{"formula": "monoclinic LiSc₂O₃", "sg": "C2/m", "xc": "ML-r²SCAN", "estimated band-gap energy [eV]": 0.00}
{"formula": "tetragonal ZrLa₈Co₄", "sg": "I4/m", "xc": "ML-r²SCAN", "estimated band-gap energy [eV]": 0.00}
{"formula": "hexagonal Y₆Ir₁₇", "sg": "P6̄m2", "xc": "ML-r²SCAN", "estimated band-gap energy [eV]": 0.00}
{"formula": "monoclinic Ag₄Ca₂F₉", "sg": "C2/c", "xc": "ML-r2SCAN+U", "estimated band-gap energy [eV]": 0.00}
{"formula": "triclinic Co₄La₁₁", "sg": "P1̄", "xc": "ML-r²SCAN", "estimated band-gap energy [eV]": 0.00}
{"formula": "Zn4CrON4", "sg": "I-4", "xc": "ML-r2SCAN+rVV10", "estimated band-gap energy [eV]": 1.11}
{"formula": "rhombohedral In₆MoO₁₂", "sg": "R3̄", "xc": "ML-r2SCAN+rVV10", "estimated band-gap energy [eV]": 2.59}
{"formula": "orthorhombic Mg₅PtIr₂", "sg": "Pbam", "xc": "ML-r²SCAN", "estimated band-gap energy [eV]": 0.00}